# Learned estimates of DFT results for known or invented materials (not simulated directly)

Y and Po on each other's sites in Ca<sub>2</sub>Y<sub>4</sub>Po<sub>7</sub>O in P-1 (charge: 0) was studied in ML-r2SCAN, where its antisite pair formation energy (nearby sites) equals 6.6 eV.